Estimates, from a fitted model

# ML-estimated band gap [electron-volts]; ML-estimated θ_D [kelvin]; ML-estimated volume modulus [GPa]; ML-estimated mean atomic volume [Å³]; ML-estimated highest zone-centre phonon frequency [cm-1]
AlC0.0003N0.9997 (#216) = 5.3, 959, 205, 10.40, 659
MnTe1.6AgS2.4 = 1.2, 191, 38.2, 22.7, 334
RbIn5S5.9Se0.1 = 2.3, 197, 29.4, 26.1, 334
In0.04Co2.96O4 = 1.5, 526, 215, 9.40, 666
SbAuSe4 = 0.9, 163, 26.9, 26.0, 252
Al0.85Ga0.15As0.49Sb0.51 = 1.5, 324, 66, 25.6, 373
Sr2Tl2ZnSn4Se10 = 1.5, 175, 31.2, 28.1, 228
GaCuS1.75Se0.25 = 2.3, 335, 88, 19.05, 371
AgRbHgSiSe4 = 1.9, 155, 27.2, 28.0, 463
Pbcm RbPO2 = 5.6, 241, 23.7, 18.52, 1024
CsEuBr2.88Cl0.12 = 2.9, 133, 17.3, 40.2, 165
Na2In1.2Ga0.8GeS6 = 3.2, 229, 25.9, 24.4, 442
Cd0.7Mg0.3Se = 2.5, 196, 51, 27.3, 281
Hf0.05Zr0.95Se2 = 1.1, 218, 35.9, 25.1, 254
FeAgP3O8.46S0.54 = 2.4, 401, 66, 13.10, 1212
SmOF = 6.1, 395, 131, 14.15, 467
TeAsI = 1.3, 152, 21.7, 32.0, 220
Rb6BaSc2Si6O19 = 6.4, 436, 74, 15.38, 1030
YNaHgO3 = 3.5, 280, 83, 14.80, 624
NaLi6HS3 = 4.2, 508, 36.1, 14.37, 843
Lu0.5Er0.5PO4 (#141) = 8.3, 489, 159, 11.74, 1086
GaTe0.97S0.03 = 1.7, 178, 31.5, 29.8, 313
V0.5P0.5LiCl2O8 = 3.3, 293, 18.1, 13.97, 1273
FeSnSb0.95La0.05O6 = 2.5, 532, 188, 11.37, 761